Values estimated by a neural network (not simulated directly).

Calculations on an oxygen atom occupying an arsenic lattice site (OAs) in magnesium arsenide (MgAs₄) in P4₁2₁2 (at the allowed chemical potentials that minimize its formation energy) with ML-r²SCAN with HSE06 band edges (remark: further charges may be stable) yield a formation energy with Fermi level in mid gap of 3.2 eV.
With ML-r²SCAN+rVV10, we obtain for the R3m InGaZnO₄ (112̄0)/Fd3̄m Bi₂Ru₂O₇ (111) interface (remark: this method failed a lab check) a work of separation of 1.4 J/m².